These calculated values have been blurred a little, so none is exact

Q: What does approximate r2SCAN give for Mo migration by the interstitial mechanism in GaN (P63mc) (wurtzite, charge +3, unpaired electrons: 3) (remark: If the spin changes on the way, to 1 unpaired electrons, the barrier in r2SCAN could be as low as 1.70 eV; If the spin changes on the way, to 1 unpaired electrons, the barrier in HSE06 could be as low as 1.93 eV)?
A: The barrier to migration along the (0 0 1) plane is 2.12 eV.

Q: What does approximate HSE06 give for interstitial Zn (Zn_{i}) diffusion in BAs (F-43m, #216) (zinc-blende, q=+2)?
A: The migration energy (E_m) for three-dimensional transport is 1.62 eV.

Q: What does approximate r2SCAN give for interstitial Ga (Ga_{i}) diffusion in Cu2O (Pn-3m, #224) (cuprite, q=+1)?
A: The migration energy (E_m) for three-dimensional transport is 0.25 eV.

Task: estimate the approximate r2SCAN result for interstitial Zn (Zn_{i}) diffusion in Sc2O3 (Ia-3, #206) (bixbyite, q=+2).
Answer: migration energy (E_m) for three-dimensional transport 0.61 eV

Task: estimate the approximate r2SCAN result for interstitial Fe (Fe_{i}) diffusion in Ge (q=+1, unpaired electrons: 3) (remark: The search reached its limit of time before it had tried every likely hop, so a lower path is likelier than usual).
Answer: migration energy (E_m) for three-dimensional transport 0.7 eV

Task: estimate the approximate r2SCAN result for migration of the Ag_{Ir}–Vac_{Ir} pair in Ir.
Answer: migration energy (E_m) for three-dimensional transport 2.76 eV

Task: estimate the approximate r2SCAN result for interstitial Br (Br_{i}) diffusion in WS2 (P63/mmc, #194) (bulk 2H, q=-1) (remark: r2SCAN's barrier changed by -0.40 eV from the smaller supercell to the larger, so it may not be converged in the cell's size).
Answer: barrier to migration along the (0 0 1) plane 0.89 eV

Task: estimate the approximate HSE06 result for Co migration by the interstitial mechanism in GaP (F-43m) (zinc-blende, charge +1, unpaired electrons: 2).
Answer: migration energy (E_m) for three-dimensional transport 0.19 eV

Q: What does approximate r2SCAN give for Sn migration by the interstitial mechanism in Si2N2O (Cmc21) (orthorhombic, charge 0)?
A: The ΔE_m ([0 0 1] direction) is 0.87 eV.

Task: estimate the approximate HSE06 result for Fe migration by the vacancy mechanism in Y2O3 (Ia-3) (bixbyite, on Y's site, paired with a vacancy of Y, charge -3, unpaired electrons: 5).
Answer: migration energy (E_m) for three-dimensional transport 2.12 eV

Q: What does approximate HSE06 give for interstitial Pt (Pt_{i}) diffusion in InP (q=+1, unpaired electrons: 1)?
A: The migration energy (E_m) for three-dimensional transport is 1.01 eV.

Q: What does approximate r2SCAN give for interstitial Mo (Mo_{i}) diffusion in Si (q=0) (remark: At the highest saddle the closed shell isn't the lowest electronic state; If the spin changes on the way, to 2 unpaired electrons, the barrier in r2SCAN could be as low as 2.26 eV; If the spin changes on the way, to 2 unpaired electrons, the barrier in HSE06 could be as low as 2.20 eV; If the spin changes on the way, to 4 unpaired electrons, the barrier in r2SCAN in the smaller cell could be as low as 2.32 eV)?
A: The migration energy (E_m) for three-dimensional transport is 3.3 eV.

Task: estimate the approximate r2SCAN result for interstitial Br (Br_{i}) diffusion in HfSiO4 (I41/amd, #141) (zircon-type, q=+1).
Answer: ΔE_m ([0 0 1] direction) 0.44 eV

Q: What does approximate HSE06 give for W migration by the interstitial mechanism in GeO2 (P42/mnm) (rutile, charge +3, unpaired electrons: 1)?
A: The ΔE_m ([0 0 1] direction) is 2.43 eV.

Q: What does approximate r2SCAN give for interstitial Si (Si_{i}) diffusion in ordered In0.5Ga0.5As (P-4m2, #115) (ordered zinc-blende, q=+2)?
A: The barrier to migration along the (0 0 1) plane is 0.64 eV.

Q: What does approximate r2SCAN give for interstitial C (C_{i}) diffusion in GaAs (q=0, unpaired electrons: 2) (remark: The search reached its limit of time before it had tried every likely hop, so a lower path is likelier than usual; If the spin changes on the way, to 0 unpaired electrons, the barrier in r2SCAN could be as low as 0.86 eV; If the spin changes on the way, to 0 unpaired electrons, the barrier in HSE06 could be as low as 0.87 eV)?
A: The migration energy (E_m) for three-dimensional transport is 1.22 eV.